Estimates, from a fitted model

ML-estimated highest optical phonon frequency [cm-1]:
Cs2Ge0.94Sr0.06F6 | 611
Cr3GaB4O12 | 1266
CsAuC2N2 | 2262
Ru0.3Ir0.7O2 | 772
CaIr0.93Pt0.07O3 | 677
KAu0.25Ag0.75Se5 | 270
PrIn3(BO3)4 | 1324
Rb0.25Cs0.75O1.87 | 1133
Tb2NiIrO6 | 658
CeGaAs | 242
YH3(CO2)3 | 2975
NLi4IO4 | 1163
CuCr5O8 | 701
Ni(HSe)2 | 1963
Na4HoAl3Te2C7 | 1374
CaH2CBrO3 | 3270
Ca2MnMoO6 | 758
RbMnAg9GeS8 | 374
hexagonal Zn6Co9Te5S30 (space group P6_322) | 401
Ba2CuO3 | 495
Nd2Ge2WO10 | 889
Sr3CuRhSe0.05O5.95 | 641
EuIr6 | 227
Bi4Sn3O12 | 733